Learned estimates of DFT results for known or invented materials (not calculations):

[ML-r2SCAN meta-GGA] Sc6Ag5Cu (Immm): Poisson's ratio σ = 0.33
[ML-r2SCAN meta-GGA] LuSbO4 (I41md): Poisson's ratio σ = 0.30
[ML-r2SCAN meta-GGA] BaCuTe2 (P4/nmm): Poisson's ratio σ = 0.32
[ML-r2SCAN meta-GGA] tetragonal Au₄Mg (I4/m, #87): Poisson's ratio σ = 0.40
[ML-r2SCAN meta-GGA] hexagonal Mn₄ZnNbC₂ (P6̄m2, #187): Poisson's ratio σ = 0.25
[ML-r2SCAN meta-GGA] orthorhombic NdLuSc₂O₆ (Pmn2₁, #31): Poisson's ratio σ = 0.29
[ML-r²SCAN+rVV10] monoclinic AuTe₂O₅ (P2₁, #4): Poisson's ratio σ = 0.28
[ML-r²SCAN+U] Ni4B2S6O25 (P-3): Poisson's ratio σ = 0.22
[ML-r2SCAN meta-GGA] trigonal LiBiSeI₂ (P3m1, #156): Poisson's ratio σ = 0.25
[ML-r²SCAN+U] triclinic MnFe₅(SeO₄)₆ (P1, #1): Poisson's ratio σ = 0.32
[ML-r2SCAN meta-GGA] hexagonal TmGaGe (P6₃mc, #186): Poisson's ratio σ = 0.23
[ML-r2SCAN meta-GGA] tetragonal MoNiCu (P4/nmm, #129): Poisson's ratio σ = 0.33
[ML-r2SCAN meta-GGA] CoBe2 (Fd-3m): Poisson's ratio σ = 0.17
[ML-r2SCAN meta-GGA] hexagonal BaSbAl₉ (P6₃/mmc, #194): Poisson's ratio σ = 0.32
[ML-r2SCAN meta-GGA] cubic BaSiBi₂ (Fm3̄c, #226): Poisson's ratio σ = 0.34
[ML-r2SCAN meta-GGA] MgGd3Ga4 (P4/mmm): Poisson's ratio σ = 0.28
[ML-r2SCAN meta-GGA] tetragonal La₂Ag₄ZnGa₃ (P4̄m2, #115): Poisson's ratio σ = 0.37
[ML-r2SCAN meta-GGA] Zr9Ga2PtAu3 (Imm2): Poisson's ratio σ = 0.34
[ML-r2SCAN meta-GGA] rhombohedral InZr₃Mo₈ (R3m, #160): Poisson's ratio σ = 0.35
[ML-r2SCAN meta-GGA] orthorhombic La₃Ta₃GaIr₁₀ (Amm2, #38): Poisson's ratio σ = 0.33
[ML-r²SCAN+rVV10] tetragonal LiGeCl₃ (P4₂/mcm, #132): Poisson's ratio σ = 0.28
[ML-r2SCAN meta-GGA] cubic V₂MnCo₃In₂ (Pn3̄m, #224): Poisson's ratio σ = 0.26
[ML-r2SCAN meta-GGA] MoWPt6 (P4/mmm): Poisson's ratio σ = 0.33
[ML-r2SCAN meta-GGA] tetragonal SeO₃ (I4̄, #82): Poisson's ratio σ = 0.26